Compound & Space group & System & Theory & Remark & Result \\
\hline
GaGeS3 & P-31m & - & ML-r²SCAN+rVV10 and r²SCAN & - & wavenumber ν̃ of the most intense IR line 295 cm⁻¹ \\
Ag2KSbS4 & P6_322 & (11-20) face & ML-r²SCAN+rVV10 & - & estimated surface band gap 0.92 eV \\
GeGa3 & Pm-3m & - & ML-r2SCAN & - & σ_abs/V for a small spherical nanoparticle in water at λ = 400–700 nm 2.40 μm²/μm³ \\
SrBiO(PO4) & P-1 & (1 0 0) face & ML-r2SCAN & - & estimated surface band gap 4.14 eV \\
amorphous Si56H28N16 at 2.330 g/cm³ & - & - & ML-r²SCAN with HSE06's shift & a learned potential made the glass; this method failed a lab check & refractive index at a wavelength of 633 nm 3.26 \\
MnSe2O7 & C2 & - & ML-r²SCAN+U shifted to the HSE06 gap & - & direct absorption edge (α = 1 μm⁻¹) 3.53 eV \\
CaCrZrO6 (calcium chromium zirconium oxide) & P2_1 & - & ML-r2SCAN & - & estimated fundamental gap including spin–orbit effects 1.85 eV \\
Mg2CuAl3 intermetallic & Fmmm & - & ML-r2SCAN & - & minimum plasma frequency 6.05 eV \\